- amorphous Sr-Zr-O-N (cation ratio Sr:Zr = 56:44, N/(N+O) = 0.21): ML-r²SCAN (remark: a learned potential made the glass) static k value 16.8
- amorphous AlNbSiOx (Al:Nb:Si = 44:30:26): ML-r²SCAN (remark: a learned potential made the glass) static k value 9.2
- amorphous Zr–As–Se (25 at.% Zr, 31 at.% As and 44 at.% Se): ML-r²SCAN (remark: a learned potential made the glass) static k value 18.5
- amorphous Cu91Al9 oxide: ML-r²SCAN (remark: a learned potential made the glass) static k value 13.0
- amorphous gallium indium aluminum oxide (In/(Ga+In+Al) = 0.33, Al/(Ga+In+Al) = 0.31): ML-r²SCAN (remark: a learned potential made the glass) static k value 11.9
- amorphous TaScLaOx (Ta:Sc:La = 52:25:23): ML-r²SCAN (remark: a learned potential made the glass) static k value 20.7
- amorphous Si27Ge16Sc57: ML-r²SCAN (remark: a learned potential made the glass) static k value 17.1
- amorphous TaZnOx (Ta:Zn = 89:11): ML-r²SCAN (remark: a learned potential made the glass) static k value 19.1
- amorphous W-Hf-O-N (cation ratio W:Hf = 78:22, N/(N+O) = 0.08): ML-r²SCAN (remark: a learned potential made the glass) static k value 11.9
- amorphous TaSiAlOx (Ta:Si:Al = 51:38:11): ML-r²SCAN (remark: a learned potential made the glass) static k value 9.3
- amorphous Ni84Si9W7 oxide: ML-r²SCAN (remark: a learned potential made the glass) static k value 11.4
- amorphous SnBaGaOx (Sn:Ba:Ga = 81:14:5): ML-r²SCAN (remark: a learned potential made the glass) static k value 14.0